| Crystal | Space group | Functional | Result |
|---|---|---|---|
| Ag<sub>4</sub>Cd<sub>2</sub>Cu<sub>3</sub>Mo<sub>25</sub>Re<sub>3</sub> | Amm2, orthorhombic | ML-DFT (r2SCAN) | lead of parallel spins over the best other order -2 meV per magnetic atom |
| Pr<sub>2</sub>O<sub>2</sub>Se(0001)/Dy<sub>2</sub>O<sub>3</sub>(110) | - | ML-r²SCAN+rVV10 | shortest distance across 2.22 Å |
| AlSi<sub>2</sub>Sr<sub>2</sub> | C2/m, monoclinic | ML-DFT (r2SCAN) | reflectance (450 nm) 42.5 % |
| Bi<sub>2</sub>O<sub>9</sub>Sr<sub>4</sub> | P-1, triclinic | ML-DFT (r2SCAN) | electron density of states mass 0.54 m_e |